Estimated by a model fitted to DFT

When Y substituting for Hf in the first coordination shell of As at a site normally held by O in HfO2 (space group Pca21) is calculated with ML-estimated HSE06, the binding energy, neutral complex from neutral partners is 2.26 eV. We ran ML-estimated HSE06 on Y on Ca's site next to interstitial Na in fluorite CaF2 and found that its neutral-state association energy is 1.46 eV. When Li substituting for Si with Li on the Si sublattice as its nearest neighbour in alpha-quartz SiO2 is calculated with surrogate HSE06, the binding energy (positive if they attract) (Fermi level at the conduction band's bottom) is -3.69 eV. When the In_C-Co_i complex in 4H-SiC (space group P63mc) is calculated with ML-predicted HSE06, the binding energy when E_F lies at mid-gap is 1.01 eV.